Estimates, from a fitted model

Each compound, then its ML-estimated atomic volume [Å³]
Bi8Cs2Te13 = 36.4
In8AuBa2 = 27.9
AlVCuO5 = 11.67
ZrSi4H6Br4N2 = 20.1
CaHfAl2O6 = 10.29
BiI0.12Br0.88O = 21.4
VMgFeO5 = 11.61
Si6SH7NO3 = 14.48
Sr0.95Ca0.05Cu5 = 16.14
GdSb2 = 27.4
BaTe5O11 = 16.46
Br3CrDy2O10S2 = 17.24
Pt4S5 = 18.06
K2SeI6 = 39.9
Sr0.03Ba0.97Se3 = 28.2
TaRu2B3 (Pnma) = 10.24
Mn4SnWF2O7 = 12.43
YGeBiO5 = 13.85
Ga6Nd6Sr5H4O25 = 12.35
FeLiAsHS5 = 19.62
Al2H6Se3O12 (R3c) = 10.50
BiH2BrO2 = 14.77
Au3Ta = 16.83
CoSnO6H6 = 8.41
Mo2Mn3O9 = 13.92
Ce0.2Sr4.8Al9 = 25.0
K0.7Ag0.3GaSe2 = 27.3
Nb12InPt7 = 17.06
Ga4NdKSe8 = 26.3
Co23Yb6 = 13.93
Ca0.2Fe0.8O = 10.84
Ag2H5C5SeBr2N = 14.85